Estimates, from a fitted model

Table. ML-estimated lattice constant a [Å].
LaGa3 [Pm-3m]: 4.53
Zr6TcIn2 [P-62m]: 8.0
Li3Y2I9 [P63/mmc]: 6.7
LuNbS4 [Fm-3m]: 7.8
W15S19 [P63/m]: 9.8
NdVAsO [P4/nmm]: 3.90
SrPdBi [P63/mmc]: 4.66
ErPdRu4 [F-43m]: 6.5
AgGaGe [P63mc]: 4.94
SrAl20B2 [Fd-3m]: 13.6
La9Bi16F3 [P63/m]: 8.6
ReTa2.98Nb0.02 [Fm-3m]: 5.16
Ta3Si [Pm-3n]: 5.11
CsSbMoO6 [Fd-3m]: 11.4
BaCo2Cu2 [I4/mmm]: 4.11
Co2Fe2N [Pm-3m]: 3.50
Mg2VF6 [P42/mnm]: 4.86
SrFe2Ge2 [I4/mmm]: 4.11
PrOs4S12 [Im-3]: 9.5
Al8C3 [P63/m]: 3.89
KBiSn2O6 [Pm-3m]: 4.82
Na3Ta3(BO6)2 [P-62m]: 9.3
La4Sb2Ge [I-43d]: 10.1
Li0.9Zn0.1 [Im-3m]: 6.9